Estimates, from a fitted model

Columns: ML-estimated indentation hardness [GPa]; ML-estimated energy of formation [eV per atom]; ML-estimated average volume per atom [Å³]; ML-estimated thermal conductivity [W/(m K)]
Li2Cd3Se4 1.2 -0.93 24.2 2.26
tetragonal Tm₂Ge₂Mg (#127) 5.2 -0.80 21.5 16.1
cubic Ti₀.₂₆V₀.₇₄C (#225) 35 -0.65 9.50 32.0
Sr₂.₆₃La₀.₃₇Ge₀.₄₇Sb₂.₅₃Se₈ 1.3 -1.13 28.2 0.459
Re0.42CMo0.58 24 -0.17 10.20 40.5
FeVS 5.9 -0.70 12.75 8.5
Ti2Si 14 -0.72 15.60 30.7
Pm-3m LaCo3B 6.3 -0.28 13.35 17.7